LiSr3Ca3(LuO3)3F4 [#160] was studied in ML-r2SCAN, where its hole mass equals 2.5 m_e. Within ML-HSE06, P2BeSe4 [#12] is found to have a hole mass of 0.5 m_e. Within ML-r2SCAN, Rb3NaV2O7 [#69] is found to have a hole mass of 7 m_e. Within ML-r2SCAN, La7NdTa8N16O8 [#1] is found to have a hole mass of 1.5 m_e. Within ML-r2SCAN, Zn2In2Ga5O7F9 [#156] is found to have a hole mass of 4 m_e. Ra2Ni2PdBr2O11 [Cmc21] was studied in ML-r2SCAN+U, where its hole mass equals 10 m_e. Within ML-r2SCAN, Sr2Eu4W3S6O6 [#4] is found to have a hole mass of 38 m_e. Within ML-r2SCAN+U, Cs2Rb3PuO6 [C2/m] is found to have a hole mass of 5 m_e. BaCrO3 [#127] was studied in ML-r2SCAN+U, where its hole mass equals 3.0 m_e. Ca3STe2 [C2/c] was studied in ML-r2SCAN+rVV10, where its hole mass equals 0.7 m_e. Within ML-r2SCAN, Th2(BO4)(VO4) [#38] is found to have a hole mass of 3.0 m_e. FeRhO3 [C2/m] was studied in ML-r2SCAN+U, where its hole mass equals 4 m_e. Sc2MoO6 [#60] was studied in ML-r2SCAN, where its hole mass equals 4 m_e. Within ML-r2SCAN, CrIn9Mo3O24 [#51] is found to have a hole mass of 9 m_e. Se13H11ClN2OPt [#2] was studied in ML-r2SCAN+rVV10, where its hole mass equals 4 m_e. Within ML-r2SCAN+rVV10, ordered AlSeI0.375Br0.125Cl0.5 [#5] is found to have a hole mass of 2.8 m_e. PuBrCl3 [#63] was studied in ML-r2SCAN+rVV10, where its hole mass equals 2.9 m_e. Ca3AsP [Cmmm] was studied in ML-r2SCAN+rVV10, where its hole mass equals 0.7 m_e. Within ML-r2SCAN, Hf3WN6 [#36] is found to have a hole mass of 1.3 m_e. Ba3Al6Si2O16 [#5] was studied in ML-r2SCAN, where its hole mass equals 8 m_e. Within ML-r2SCAN+rVV10, C18H14N2 [#7] is found to have a hole mass of 5 m_e. Within ML-r2SCAN, SmGd(BO3)2 [R-3] is found to have a hole mass of 2.0 m_e. Ag2CaSiSe4 [I-4] was studied in ML-r2SCAN, where its hole mass equals 1.2 m_e. Within ML-r2SCAN+rVV10, InF3Se [#26] is found to have a hole mass of 1.4 m_e. Within ML-r2SCAN+rVV10, Ca5SnCl12 [#12] is found to have a hole mass of 5 m_e. Within ML-r2SCAN, FrK2RbCaMgH8 [#158] is found to have a hole mass of 2.2 m_e. Within ML-r2SCAN+U, Sr3Mn4Co3O14 [#160] is found to have a hole mass of 6 m_e. Within ML-r2SCAN+rVV10, ordered Hf0.75Zr0.25Nb2O7 [#62] is found to have a hole mass of 6 m_e. Within ML-r2SCAN+rVV10, InGaTe3 [Cc] is found to have a hole mass of 0.6 m_e. LiMgBO3 [#15] was studied in ML-r2SCAN, where its hole mass equals 2.9 m_e. Ba3BeS4 [#65] was studied in ML-r2SCAN+rVV10, where its hole mass equals 0.9 m_e. Hf5Mg8Ti5AuBrO32 [P21] was studied in ML-r2SCAN, where its hole mass equals 9 m_e.